Predictions of a model fitted to DFT for possibly hypothetical materials (not simulated directly):

## amorphous Si70B21Ni9
ML-DFT-r2SCAN results
remark: a learned potential made the glass; the modulus is about 15% above a fully relaxed glass's
Young's modulus: 105 GPa

## amorphous Ti50Zr24Ta16Sn10
ML-DFT-r2SCAN results
remark: a learned potential made the glass; the modulus is about 15% above a fully relaxed glass's
Young's modulus: 88 GPa

## amorphous Al₀.₄₁Hf₀.₃₂La₀.₂₇O₁.₆₆
ML-r²SCAN+rVV10 results
remark: a learned potential made the glass
Young's modulus: 117 GPa

## amorphous B85Hf15 oxynitride with 15% N
ML-r²SCAN+rVV10 results
remark: a learned potential made the glass
Young's modulus: 61 GPa

## amorphous Bi₁₃N₆₈Nb₁₄P₅
ML-DFT-r2SCAN results
remark: a learned potential made the glass; the modulus is about 15% above a fully relaxed glass's
Young's modulus: 70 GPa

## amorphous Hf₀.₆Ta₀.₂₉Si₀.₁₁OxNy (N/(N+O) = 0.47)
ML-r²SCAN+rVV10 results
remark: a learned potential made the glass
Young's modulus: 155 GPa

## amorphous In84Ag9Si7 oxide
ML-r²SCAN+rVV10 results
remark: a learned potential made the glass
Young's modulus: 100 GPa

## amorphous Mo36W35Al29
ML-DFT-r2SCAN results
remark: a learned potential made the glass; the modulus is about 15% above a fully relaxed glass's
Young's modulus: 187 GPa